# Approximate values from a learned model for materials that may not exist (not first-principles results)

Calculations on Si at infinite dilution in hafnium (space group #194) with ML-r²SCAN yield an impurity solution energy relative to its pure element of -0.59 eV.

Calculations on CsRb2PaS4 (space group C2/m) with ML-r2SCAN+rVV10 (remark: without LO-TO splitting) yield a top zone-centre optical mode of 321 cm^-1.

Calculations on the O vacancy in rubidium metavanadate (space group #12) (growth conditions most conducive to defect formation) with ML-r2SCAN with HSE06 band edges (remark: further charges may be stable) yield an energy of defect formation with the Fermi level at the gap centre of -0.66 eV.

With ML-r²SCAN, we obtain for Cu8VS8 (space group #225) a predicted band gap of 0.00 eV.